Estimated by a model fitted to DFT

ML-r²SCAN+rVV10 run on Ca(111) deposited on Li2CO3(001) (zabuyelite type) (remark: this method failed a lab check: a work of adhesion's change between two substrates) finished: work of separation = 0.49 J/m²
ML-r²SCAN+rVV10 run on Fd-3m Si(110) on I-42d MgSiAs2(100) finished: work of separation = 1.67 J/m²